Formula; Symmetry; Method; Predicted band gap [eV]
SrNi4Sb2; R-3m; ML-r2SCAN; 0.00
SrCa₉Ti₆Sn; P6̄m2, hexagonal; ML-r2SCAN; 0.00
Ti₄Ni₃Zn₂; C2/m, monoclinic; ML-r2SCAN; 0.00
Cs₂Ni₂W₃O₁₂; P2₁3, cubic; ML-r2SCAN; 3.32